Zr3Si2–CdTe(001) interface
functional: ML-r2SCAN
interfacial energy per unit area (γ_int): 0.33 J/m2

Hf5Si3–BAs(001) interface
functional: ML-r2SCAN
interfacial energy per unit area (γ_int): 0.84 J/m2

Mo3Si on diamond(111)
functional: ML-r2SCAN
interfacial energy per unit area (γ_int): 3.69 J/m2

ScZn on Si(001), with segregated Bi
functional: ML-r2SCAN
interfacial energy per unit area (γ_int): 0.24 J/m2

LaSi2 on CdSe(0001)
functional: ML-r2SCAN
interfacial energy per unit area (γ_int): -1.36 J/m2

Cu–CdS(0001) interface
functional: ML-r2SCAN
interfacial energy per unit area (γ_int): 0.82 J/m2

ZrW2–CdSe(000-1) interface
functional: ML-r2SCAN
interfacial energy per unit area (γ_int): 0.19 J/m2

TiAl2 on GaN(0001)
functional: ML-r2SCAN
interfacial energy per unit area (γ_int): -0.64 J/m2

TiTe–diamond(111) interface
functional: ML-r2SCAN
interfacial energy per unit area (γ_int): 2.76 J/m2

CuGa2–Ga2AsSb(110) interface
functional: ML-r2SCAN
interfacial energy per unit area (γ_int): 0.63 J/m2

NiGa–CdS(10-10) interface
functional: ML-r2SCAN
interfacial energy per unit area (γ_int): 0.90 J/m2

HfMo2–AlGaN2(000-1) interface
functional: ML-r2SCAN
interfacial energy per unit area (γ_int): -0.52 J/m2

ScCu2Ga–GaN(0001) interface
functional: ML-r2SCAN
interfacial energy per unit area (γ_int): 0.19 J/m2

IrGe–β-Ga2O3(001) interface
functional: ML-r2SCAN
interfacial energy per unit area (γ_int): 1.48 J/m2

InBi–InAlP2(001) interface
functional: ML-r2SCAN
interfacial energy per unit area (γ_int): 0.52 J/m2

CoAl–Si(111) interface
functional: ML-r2SCAN
interfacial energy per unit area (γ_int): 0.71 J/m2

NbCr2–AlSb(110) interface
functional: ML-r2SCAN
interfacial energy per unit area (γ_int): 0.87 J/m2

Pt3In–AlGaN2(000-1) interface
functional: ML-r2SCAN
interfacial energy per unit area (γ_int): 1.40 J/m2

TiRu–O-terminated diamond(001) interface
functional: ML-r2SCAN
interfacial energy per unit area (γ_int): -4.71 J/m2

TaRh3–GaAs(110) interface
functional: ML-r2SCAN
interfacial energy per unit area (γ_int): 0.75 J/m2

HfMo2–H-terminated diamond(001) interface
functional: ML-r2SCAN
interfacial energy per unit area (γ_int): 2.83 J/m2

TaNi2Ga–6H-SiC(000-1) interface
functional: ML-r2SCAN
interfacial energy per unit area (γ_int): 1.67 J/m2

NbIr3 on O-terminated diamond(111)
functional: ML-r2SCAN
interfacial energy per unit area (γ_int): -1.84 J/m2

Ta5Si3–AlGaN2(0001) interface
functional: ML-r2SCAN
interfacial energy per unit area (γ_int): 2.15 J/m2

RuB2–InGaAs2(001) interface
functional: ML-r2SCAN
interfacial energy per unit area (γ_int): 1.54 J/m2

PtIn2–Ge(111) interface
functional: ML-r2SCAN
interfacial energy per unit area (γ_int): 0.72 J/m2

Zr5Si3–ZnO(000-1) interface
functional: ML-r2SCAN
interfacial energy per unit area (γ_int): -2.88 J/m2

WC–AlGaN2(0001) interface
functional: ML-r2SCAN
interfacial energy per unit area (γ_int): 2.58 J/m2

Sc5Si3–Si(001) interface, with Li segregated at the interface
functional: ML-r2SCAN
interfacial energy per unit area (γ_int): 0.67 J/m2

MgPd–AlGaN2(10-10) interface
functional: ML-r2SCAN
interfacial energy per unit area (γ_int): 1.43 J/m2

ScSe–GaSb(001) interface
functional: ML-r2SCAN
interfacial energy per unit area (γ_int): 0.17 J/m2

TiZn2 on GaN(0001)
functional: ML-r2SCAN
interfacial energy per unit area (γ_int): 0.00 J/m2